Predictions of a model fitted to DFT for possibly hypothetical materials.

Within ML-r2SCAN with HSE06 band edges, α-Ga2O3 (0001) with a Fe3Ge overlayer (remark: this method failed a lab check) is found to have an electron barrier of 1.16 eV.
Within ML-r2SCAN with HSE06 band edges, CdZnTe2 (110) with a La4Rh3 overlayer (remark: this method failed a lab check) is found to have an electron barrier of 0.16 eV.
Within ML-r2SCAN with HSE06 band edges, Mg2La on Si(110) (remark: this method failed a lab check) is found to have an electron barrier of 0.42 eV.
β-Ga2O3 (100) with an ErS overlayer was studied in ML-r2SCAN with HSE06 band edges (remark: this method failed a lab check; 4f levels left out), where its electron barrier equals 0.07 eV.
Ge (111) with a RhGa overlayer was studied in ML-r2SCAN with HSE06 band edges (remark: this method failed a lab check), where its electron barrier equals 0.65 eV.
Si (110) with a ScCu2Ga overlayer, with interfacial As was studied in ML-r2SCAN with HSE06 band edges (remark: this method failed a lab check), where its electron barrier equals 0.25 eV.
Within ML-r2SCAN with HSE06 band edges, AlGaSb2 (110) with an IrSn2 overlayer (remark: this method failed a lab check) is found to have an electron barrier of 0.48 eV.
Si (001) with a ScPd overlayer, with interfacial W was studied in ML-r2SCAN with HSE06 band edges (remark: this method failed a lab check), where its electron barrier equals 0.23 eV.